Machine-learning estimates for possibly hypothetical materials (not first-principles results)

Within ML-r2SCAN+U, SrP2F6 [C2/m] (at 300 K) is found to have a lattice thermal conductivity at a crystallite size of 100 nm of 1.21 W m-1 K-1.